{"formula": "amorphous Ti63Zr37 oxide", "xc": "ML-r2SCAN with HSE06's shift", "remark": "a learned potential made the glass; this method failed a lab check", "predicted Tauc band gap [eV]": 4.14}
{"formula": "InSiO3", "sg": "#162", "case": "O-site N (N_O)", "xc": "ML-hybrid DFT (HSE06)", "remark": "further charges may be stable", "acceptor ionization energy (0/−) [eV]": 1.96}
{"formula": "WCuRa2O6", "sg": "#139", "xc": "ML-r2SCAN and HSE06", "static ε_r": 23.1}
{"formula": "YLuO3/potassium tantalate heterostructure, strained to SrZrO3 (001)", "xc": "an ML model of a dielectric-dependent hybrid + spin-orbit coupling", "remark": "this method failed a lab check", "conduction band offset E_c(second layer) − E_c(first layer) [eV]": -2.87}
{"formula": "Ca3Al4Ge12Pd3", "sg": "#71", "xc": "ML-r2SCAN, quasi-harmonic to first order", "r²SCAN orientation-averaged coefficient of linear thermal expansion at room temperature [ppm/°C]": 13.3}
{"formula": "Ta16V6Ga6C17", "sg": "P-3m1", "xc": "ML-DFT (r2SCAN)", "ρ(300 K) [uOhm cm]": 44.8}
{"formula": "Ruddlesden–Popper Sn2Sr3O7", "sg": "#36", "case": "Sr and Sn on each other's sites, charge: 0", "xc": "ML-DFT (r2SCAN)", "energy required to interchange two atoms on nearby lattice sites [eV]": 3.73}
{"formula": "amorphous Hf59Zn27Al14 oxynitride with 50% N", "xc": "ML-r2SCAN+rVV10", "remark": "a learned potential made the glass", "mass per unit volume [g/cm^3]": 8.35}
{"formula": "gallium nitride covered by a-Sc0.8La0.2O1.5", "xc": "ML-r2SCAN with hybrid band edges", "remark": "a learned potential made the glass; this method failed a lab check", "conduction-band offset ΔE_c (barrier for electrons) [eV]": 1.73}
{"formula": "Mg(FO4)2·2H2O", "sg": "C2/m", "xc": "ML-r2SCAN+rVV10", "effective mass of electrons [m0]": 6.0}
{"formula": "amorphous niobium tantalum hafnium oxide (Ta/(Nb+Ta+Hf) = 0.36, Hf/(Nb+Ta+Hf) = 0.12)", "xc": "ML-r2SCAN+rVV10", "remark": "a learned potential made the glass", "elastic modulus [GPa]": 79}
{"formula": "RuRaTeO6", "sg": "#149", "xc": "ML-DFT (r2SCAN)", "modulus of rigidity (G) [GPa]": 37.1}
{"formula": "In0.75Ga0.25As0.1875P0.8125/AlAs0.625Sb0.375 on InP(001)", "xc": "ML-HSE06 + spin-orbit coupling", "remark": "this method failed a lab check", "conduction band offset E_c(second layer) − E_c(first layer) [eV]": 0.57}
{"formula": "amorphous hafnium yttrium tantalum oxide (Y/(Hf+Y+Ta) = 0.37, Ta/(Hf+Y+Ta) = 0.13)", "xc": "ML-r2SCAN+rVV10", "remark": "a learned potential made the glass", "elastic modulus [GPa]": 130}
{"formula": "P42/mnm TaO2(100) on P63/mmc V2GaC(0001)", "xc": "ML-r2SCAN+rVV10", "remark": "this method failed a lab check", "ideal work of separation [J/m²]": 3.22}
{"formula": "Zr-doped Al at 850 K", "xc": "ML-DFT (r2SCAN)", "grain boundary segregation free energy [eV]": -0.42}
{"formula": "P-43n silver phosphate (110) on top of Pm-3m barium zirconate (100)", "xc": "ML-r2SCAN+rVV10 with HSE06 band edges", "valence band offset E_v(film) − E_v(substrate) [eV]": 0.40}
{"formula": "SnIn2ZnEu", "sg": "#107", "xc": "ML-r2SCAN+rVV10", "predicted band-gap energy [eV]": 0.00}
{"formula": "Na2Nb2SeS3", "sg": "P3m1", "xc": "ML-r2SCAN+rVV10", "hole effective mass [m0]": 0.68}
{"formula": "BeCdO2", "sg": "#33", "case": "(100) slab", "xc": "ML-r2SCAN+rVV10", "ionisation energy [eV]": 6.02}
{"formula": "F-43m boron arsenide (111)B on top of P-3m1 lanthanum oxide (0001), lattice match 3", "xc": "ML-r2SCAN+rVV10 with HSE06 band edges", "valence band offset E_v(film) − E_v(substrate) [eV]": 3.05}
{"formula": "amorphous SiAlLaON (17.3 at.% Si, 10.5 at.% Al, 9.8 at.% La, 57.5 at.% O and 5 at.% N)", "xc": "ML-DFT (r2SCAN)", "remark": "a learned potential made the glass", "formation energy per atom [eV atom⁻¹]": -3.04}
{"formula": "bilayer of Ca2NiO2Br2", "xc": "ML-r2SCAN+rVV10", "remark": "this method failed a lab check", "W_sep [J/m²]": 0.277}
{"formula": "palladium(110) contact to 1L-SnSe", "xc": "ML-r2SCAN+rVV10", "unrelaxed work of adhesion [J/m²]": 3.11}
{"formula": "Ca2Sr3Ge2N6", "sg": "#12", "case": "(001) slab", "xc": "ML-DFT (r2SCAN)", "surface energy per unit area [J/m²]": 0.98}
{"formula": "KBa2ReO6", "sg": "P21/c", "xc": "ML-hybrid DFT (HSE06)", "predicted band-gap energy [eV]": 3.54}
{"formula": "CHN5O2", "sg": "#46", "xc": "ML-r2SCAN+rVV10", "average lattice thermal conductivity κ_L at room temperature without isotope scattering (Boltzmann transport equation, r2SCAN) [W m-1 K-1]": 2.43}
{"formula": "Y2GeO", "sg": "#122", "xc": "ML-DD-RSH-CAM with spin-orbit coupling", "predicted band-gap energy [eV]": 0.43}
{"formula": "Zr2Nb2TiB6", "sg": "#65", "xc": "ML-DFT (r2SCAN)", "incompressibility [GPa]": 233}
{"formula": "amorphous Ge-S-Ga (34 at.% S and 28 at.% Ga, balance Ge)", "xc": "an ML model of a learned potential", "density (d) [g/cm^3]": 4.08}
{"formula": "Li2O2", "sg": "#12", "case": "O-site F (F_O)", "xc": "ML-r2SCAN with HSE06 band edges", "remark": "further charges may be stable", "trap level E_t − E_v (+/0) [eV]": 0.97}
{"formula": "Sc2Mn3Ni", "sg": "P63/mmc", "xc": "ML-DFT (r2SCAN)", "incompressibility [GPa]": 79}